Machine-learning estimates, not calculations

Crystal	Symmetry	System	Method	Result
4H-SiC	-	Si-site S with an adjacent Si vacancy in the +2 charge state	surrogate r2SCAN	migration energy 6.08 eV
Al2O3	R-3c	+2 state of interstitial Cr, corundum	ML-HSE06	migration enthalpy 3.7 eV
tetragonal ZrO2	-	+3 state of interstitial Al	estimated r2SCAN	hopping barrier for long-range diffusion 2.23 eV